Values estimated by a neural network for real and hypothetical materials (not simulated directly)

When barium titanium oxide (BaTiO₄) in No. 88 is calculated with ML-r²SCAN, the hole effective mass is 4.3 mₑ.
We ran ML-r²SCAN on YScS3 in R3c and found that its hole effective mass is 0.96 mₑ.
When KTlCeBr6 in P-31c is calculated with ML-r²SCAN+rVV10, the hole effective mass is 3.3 mₑ.
We ran ML-r²SCAN+U+rVV10 on PbInVBr6 in P312 and found that its hole effective mass is 1.17 mₑ.
When As1 Ga1 Se5 Sr2 in No. 36 is calculated with ML-r²SCAN+rVV10, the hole effective mass is 0.71 mₑ.
We ran ML-r²SCAN+U on lithium manganese scandium oxide (Li₂MnSc₂O₅) in No. 12 and found that its hole effective mass is 9.0 mₑ.
When Ce1 Mn2 O2 Sb2 Y1 in No. 99 is calculated with ML-r²SCAN, the hole effective mass is 7.2 mₑ.
We ran ML-r²SCAN on Bi2 Np2 O12 Pu1 Sr3 in No. 166 and found that its hole effective mass is 9.8 mₑ.
When C₂H₈N₂S₃ in No. 33 is calculated with ML-r²SCAN+rVV10, the hole effective mass is 4.8 mₑ.
We ran ML-r²SCAN on Au1 Cl1 O1 in No. 148 and found that its hole effective mass is 4.4 mₑ.
When Ag4 Ge2 O15 Pb1 Ti4 in No. 99 is calculated with ML-r²SCAN, the hole effective mass is 1.77 mₑ.
When Ga2 S1 Se2 in No. 11 is calculated with ML-r²SCAN+rVV10, the hole effective mass is 1.07 mₑ.